These calculated values have been blurred a little, so none is exact

Crystal, Symmetry, System, Method, Remark, Result
4H-carborundum, -, C self-interstitial (C_i), approximate DFT-HSE06, -, (2+/+) CTL below the CBM 2.38 eV
HfZrO4, Pc, "Mg on Hf's site next to Sc on Hf's site, an ordered alloy", approximate DFT-HSE06, -, association energy for Fermi energy at mid-gap (energy cost of separating the pair) 0.23 eV
ferroelectric orthorhombic hafnium(IV) oxide, -, complex of an O vacancy and Sr at the Hf position (V_O–Sr_Hf), approximate DFT-HSE06, -, (-/2-) CTL above the VBM 4.41 eV
β-gallium sesquioxide, -, complex of a Ga vacancy and S at the O position (V_Ga–S_O), approximate DFT-HSE06, S_O–v_Ga can rearrange into a lower defect, acceptor ionization energy (0/-) 3.3 eV